Machine-learning estimates for known or invented materials.

## non-crystalline ZnO-HfO2 (molar ratio 65:35)
ML-r2SCAN+rVV10 results
remark: a learned potential made the glass
elastic modulus (E): 108 GPa

## a-Ga53Fe47
ML-r2SCAN+rVV10 results
remark: a learned potential made the glass
elastic modulus (E): 107 GPa

## non-crystalline Al0.76La0.24O0.78N0.48
ML-r2SCAN+rVV10 results
remark: a learned potential made the glass
elastic modulus (E): 135 GPa

## non-crystalline Zr0.55Ti0.45O1.66N0.23
ML-r2SCAN+rVV10 results
remark: a learned potential made the glass
elastic modulus (E): 141 GPa

## amorphous Ga35In33Sn32 oxide
ML-r2SCAN+rVV10 results
remark: a learned potential made the glass
elastic modulus (E): 119 GPa

## amorphous Si34Se66
ML-r2SCAN+rVV10 results
remark: a learned potential made the glass
elastic modulus (E): 13 GPa

## amorphous Al67Lu18B15 oxide
ML-r2SCAN+rVV10 results
remark: a learned potential made the glass
elastic modulus (E): 126 GPa

## non-crystalline La2O3-SiO2-Y2O3 (molar ratio 31.4:54:14.6)
ML-r2SCAN+rVV10 results
remark: a learned potential made the glass
elastic modulus (E): 83 GPa

## non-crystalline Al0.66Hf0.21Ta0.13O0.69N0.69
ML-r2SCAN+rVV10 results
remark: a learned potential made the glass
elastic modulus (E): 174 GPa

## non-crystalline C0.51H0.49 (mass density 2.296 g cm⁻³)
ML-r2SCAN+rVV10 results
remark: a learned potential made the glass
elastic modulus (E): 305 GPa

## amorphous Si76Al24 oxynitride with 46% N
ML-r2SCAN+rVV10 results
remark: a learned potential made the glass
elastic modulus (E): 164 GPa

## non-crystalline In2O3-SnO2-SiO2 (molar ratio 46:43.8:10.2)
ML-r2SCAN+rVV10 results
remark: a learned potential made the glass
elastic modulus (E): 110 GPa

## non-crystalline B2O3-BaO-GeO2-MgO (molar ratio 27.4:34.4:20.4:17.8)
ML-r2SCAN+rVV10 results
remark: a learned potential made the glass
elastic modulus (E): 50 GPa

## non-crystalline Te55Ga29As16
ML-r2SCAN+rVV10 results
remark: a learned potential made the glass
elastic modulus (E): 27 GPa

## amorphous Ti58Ge42 oxide
ML-r2SCAN+rVV10 results
remark: a learned potential made the glass
elastic modulus (E): 84 GPa

## amorphous In55Sn22Hf12Zn11 oxide
ML-r2SCAN+rVV10 results
remark: a learned potential made the glass
elastic modulus (E): 115 GPa

## amorphous Zn76S16Hf8 oxide
ML-r2SCAN+rVV10 results
remark: a learned potential made the glass
elastic modulus (E): 86 GPa

## amorphous Zr52Hf21Bi19Te8 oxide
ML-r2SCAN+rVV10 results
remark: a learned potential made the glass
elastic modulus (E): 104 GPa

## a-Mo88Cr8Co4
ML-r2SCAN results
remark: a learned potential made the glass; the modulus is about 15% above a fully relaxed glass's
elastic modulus (E): 161 GPa

## a-Zr63Si31Hf6
ML-r2SCAN results
remark: a learned potential made the glass; the modulus is about 15% above a fully relaxed glass's
elastic modulus (E): 123 GPa

## non-crystalline Si0.89Zr0.11O0.8N0.8
ML-r2SCAN+rVV10 results
remark: a learned potential made the glass
elastic modulus (E): 155 GPa

## non-crystalline HfO2-MgO (molar ratio 63:37)
ML-r2SCAN+rVV10 results
remark: a learned potential made the glass
elastic modulus (E): 144 GPa

## non-crystalline SiO2-ZrO2-B2O3 (molar ratio 85.7:12.2:2)
ML-r2SCAN+rVV10 results
remark: a learned potential made the glass
elastic modulus (E): 63 GPa

## non-crystalline Te36Sb31Se22Si11
ML-r2SCAN+rVV10 results
remark: a learned potential made the glass
elastic modulus (E): 18 GPa